Estimated by a model fitted to DFT

face-centered cubic Au(100) grown on tetragonal Mn3Ga(001) by ML-r2SCAN+rVV10 => work of separation 3.4 J/m²
tetragonal MoSi2(101) grown on tetragonal SnO2(100) by ML-r2SCAN+rVV10 (remark: this method failed a lab check: work of separation) => work of separation 2.12 J/m²
cubic NbO(100) grown on chalcopyrite CuInTe2(001) by ML-r2SCAN+rVV10 (remark: this method failed a lab check: work of separation) => work of separation 2.62 J/m²
interface between K(110) and LaInO3(100) by ML-r2SCAN+rVV10 (remark: this method failed a lab check: a work of adhesion's change between two substrates) => work of separation 0.9 J/m²
t-HfO2(100) grown on rhombohedral MgTiO3(01-12) by ML-r2SCAN+rVV10 => work of separation 2.27 J/m²
tetragonal NiF2(100) grown on orthorhombic perovskite NaMgF3(001) by ML-r2SCAN+rVV10 => work of separation 1.36 J/m²
MgCu2-type YNi2(100) grown on orthorhombic YAlO3(100) by ML-r2SCAN+rVV10 (remark: this method failed a lab check: work of separation) => work of separation 1.96 J/m²
Fm-3m Al(111) on I4/mmm In(110) by ML-r2SCAN+rVV10 => work of separation 1.15 J/m²